Surrogate-model predictions

Formula & Theory & Remark & Work of separation [J/m²] \\
\hline
F-43m GaSb(111)B on R-3m SnSb2Te4(0001) & surrogate r2SCAN+rVV10 & - & 0.44 \\
I41/amd ScPO4(110) on Fdd2 PtF4(100) & surrogate r2SCAN+rVV10 & - & 0.78 \\
orthorhombic Pt$_2$Ge$_3$(201) grown on α-Th(100) & surrogate r2SCAN+rVV10 & - & 2.99 \\
bcc Li(110) grown on hexagonal K$_3$As(0001) & surrogate r2SCAN+rVV10 & this method failed a lab check: work of separation & 0.5 \\
cubic ScAs(100) grown on β-W(100) & surrogate r2SCAN+rVV10 & - & 2.87 \\
Cmcm LaRh(010) on I-42d CuInTe2(103) & surrogate r2SCAN+rVV10 & this method failed a lab check: work of separation & 1.41 \\
Immm V3B4(001) on F-43m SiC(110) & surrogate r2SCAN+rVV10 & this method failed a lab check: work of separation & 4.53 \\
orthorhombic Ba$_2$ZnBi$_2$(011) grown on monoclinic HgCdO$_2$(11$\bar{1}$) & surrogate r2SCAN+rVV10 & - & 1.12 \\
half-Heusler LiAlGe(110) grown on antiperovskite K$_3$OI(110) & surrogate r2SCAN+rVV10 & - & 0.48 \\
tetragonal Nb$_3$Si$_2$(110) grown on hexagonal ZrNi$_3$(10$\bar{1}$0) & surrogate r2SCAN+rVV10 & - & 4.74 \\
monoclinic TiO(20$\bar{1}$) grown on rock-salt KH(100) & surrogate r2SCAN+rVV10 & this method failed a lab check: work of separation & 1.01 \\
bcc Na(111) grown on α-AlAsO$_4$(0001) & surrogate r2SCAN+rVV10 & this method failed a lab check: work of separation & 1.92 \\
tetragonal WB(001) grown on fluorite-type PtIn$_2$(110) & surrogate r2SCAN+rVV10 & - & 2.5 \\
orthorhombic Pd$_2$B(101) grown on trigonal TiTe$_2$(0001) & surrogate r2SCAN+rVV10 & - & 0.94 \\
hexagonal MoTe$_2$(0001) grown on orthorhombic LiC(101) & surrogate r2SCAN+rVV10 & - & 0.3 \\
MAX-phase Ti$_2$AlN(0001) grown on tetragonal Ir$_3$Si(110) & surrogate r2SCAN+rVV10 & - & 6.53 \\